amorphous Bi72Al24Ge4 oxide by ML-r2SCAN+rVV10 (remark: a learned potential made the glass) -> Young's modulus 52.6 GPa
non-crystalline B0.38H0.62 (ρ = 2.788 g/cm³) by ML-r2SCAN+rVV10 (remark: a learned potential made the glass) -> Young's modulus 458 GPa
non-crystalline SiO2-TiO2 (37 mol% TiO2, balance SiO2) by ML-r2SCAN+rVV10 (remark: a learned potential made the glass) -> Young's modulus 66 GPa
amorphous Ca43S38B19 oxide by ML-r2SCAN+rVV10 (remark: a learned potential made the glass) -> Young's modulus 52.6 GPa